Predictions of a model fitted to DFT for materials that may not exist (not calculations):

With ML-r²SCAN+U and HSE06, we obtain for Co2VO3(PO4) (Cm, No. 8) an effective g_33 along the optimum direction of 129 mV m/N. With ML-r2SCAN meta-GGA, we obtain for Hf8AlSnBrO21 (P21/m, No. 11) a hole mass parallel to the c-axis of 6.5 m0. Calculations on NaCa7Ge2Pd6 (R3, No. 146) with ML-r2SCAN meta-GGA yield a (ρλ)_max (worst transport axis) of 45.6 ×10⁻¹⁶ Ω m². With ML-r2SCAN meta-GGA, we obtain for Sr3CuPtO6 (Imm2, No. 44) (at 300 K) a lattice thermal conductivity along the c axis of 5.3 W/(m·K). With ML-r2SCAN meta-GGA, we obtain for La3Y13O24 (P1, No. 1) a square of the maximum thickness-mode electromechanical coupling factor of 0.18 %. With ML-rev-vdW-DF2, we obtain for ScCu (P63/mmc, No. 194) a mass density of 5.17 g/cm^3. Calculations on zirconium diphosphide (ZrP2) (I4/mcm, No. 140) with ML-r2SCAN meta-GGA yield an elastic constant C13 of 65 GPa. With ML-r2SCAN meta-GGA, we obtain for Bi6FeSb2 (P-62m) a universal anisotropy of 1.79. With ML-r²SCAN+rVV10, we obtain for the (100) surface of SbSnBS4 (P21) a mean tensile surface stress (τ_11 + τ_22)/2 of 0.00 N/m. With ML-r²SCAN+rVV10, we obtain for CsRb2Cu3I3Cl7 (P4/mmm) a crystal binding energy relative to isolated atoms of 2.94 eV per atom. Calculations on SmInWO6 (P42nm, No. 102) with ML-r2SCAN meta-GGA yield an effective mass of electrons in the (001) plane of 1.69 m0. Calculations on Zr5Ir4Ga (P4/mmm, No. 123) with ML-r2SCAN meta-GGA yield a mass density of 11.9 g/cm^3.